Estimates, from a fitted model

# ML-estimated average volume per atom [Å³]; ML-estimated compression modulus [gigapascals]; ML-estimated melting point [K]; ML-estimated heat conductivity [W/m·K]
Fe₂H₆C₃P₃O₉ is 10.93, 38.5, 752, 2.78
As₂Zn₁₁ is 17.91, 63, 666, 17.4
Ta2Ga is 16.79, 193, 2144, 15.0
TiZnGeO₅ is 11.68, 136, 1501, 3.39
Y₅Cu₄As₄Cl₂O₄ is 16.71, 88, 1538, 2.46
KSn₇H₅SO₅ is 18.50, 23.1, 653, 1.75
Ba4V6Ir3H2O26 is 13.91, 63, 1328, 1.78
NaH₇C₅N₂O₄ is 9.89, 16.5, 489, 2.24
TmCo₂SbO₆ is 11.35, 173, 1934, 3.58
K₅Ca₉B₇F₂O₂₁ is 13.55, 75, 1639, 1.89
Rb₃Pr₂W₃I₉Cl₁₈ is 33.3, 13.6, 605, 0.53
Bi₂MnTiO₆ is 13.23, 94, 1376, 1.52
Dy₃Gd₂Co₃O₁₂ is 11.75, 165, 2075, 3.14
Na2CuBr4 is 27.3, 17.1, 624, 1.00
(NH₄)₂SiI₆ is 22.1, 10.7, 476, 1.02
Sr7Pd3 is 35.4, 26.0, 913, 6.9
Gd₃MoN₄O₄ is 13.84, 108, 1729, 2.43
CaCuMnHO₅ is 10.82, 85, 1232, 2.46
Mn0.75Ti0.25BrS is 23.9, 23.0, 941, 1.39
GeHg₄Se₆ is 26.4, 39.1, 951, 0.58
YNiPTe is 19.85, 86, 1582, 8.2
Na2H12S5Br3N is 16.19, 12.9, 486, 0.84
LaNiRh₃ is 16.61, 154, 1649, 19.7
Pbca NiPH4ClO3 is 10.99, 31.5, 669, 2.55